# Neural-network predictions for real and hypothetical materials

ML-r2SCAN run on Pd6PtZn (Fm-3m), (111) surface finished: vacuum work function = 5.11 eV
ML-PBEsol run on AlNi6Ge3 (P63/mmc), (0001) surface finished: vacuum work function = 4.87 eV
ML-r2SCAN run on Ga5Pd2Sc4(100) surface (No. 10) finished: vacuum work function = 4.23 eV
ML-r²SCAN+rVV10 run on Fe5B2(10-1) surface (No. 15) finished: vacuum work function = 4.39 eV
ML-r2SCAN run on SnAgYSb(112) surface (No. 129) finished: vacuum work function = 4.18 eV
ML-r²SCAN+rVV10 run on Si2IrOs(211) surface (No. 225) finished: vacuum work function = 4.99 eV
ML-r2SCAN run on Ni8V2B(130) surface (No. 71) finished: vacuum work function = 4.85 eV
ML-r2SCAN run on LuSn2B (P6222), (11-21) surface finished: vacuum work function = 4.04 eV
ML-r2SCAN run on Ir2Zr2Pr(100) surface (No. 139) finished: vacuum work function = 3.28 eV
ML-r2SCAN run on Sc5NiCu4 (P4/mmm), (110) surface finished: vacuum work function = 3.58 eV
ML-r2SCAN run on Ti4PdAu (P4/mmm), (110) surface finished: vacuum work function = 4.04 eV
ML-r²SCAN+rVV10 run on Fe3Cu7Ga8(111) surface (No. 229) finished: vacuum work function = 4.60 eV
ML-r2SCAN run on Sn6Ni6La(010) surface (No. 71) finished: vacuum work function = 4.07 eV
ML-r2SCAN run on Zn12Mg17(100) surface (No. 217) finished: vacuum work function = 3.89 eV
ML-r2SCAN run on NiCu2AsS3(10-1) surface (No. 2) finished: vacuum work function = 5.36 eV
ML-r2SCAN run on Mo4Hf(211) surface (No. 87) finished: vacuum work function = 3.90 eV